| Formula | Theory | Remark | Estimated Tauc bandgap Eg [eV] |
|---|---|---|---|
| amorphous Ge–As–Se (33 at.% Ge, 26 at.% As and 41 at.% Se) | ML-r²SCAN with HSE06's shift | a learned potential made the glass; this method failed a lab check | 1.02 |
| amorphous PbBGeZrOx (Pb:B:Ge:Zr = 48:21:18:13) | ML-r²SCAN with HSE06's shift | a learned potential made the glass; this method failed a lab check | 3.59 |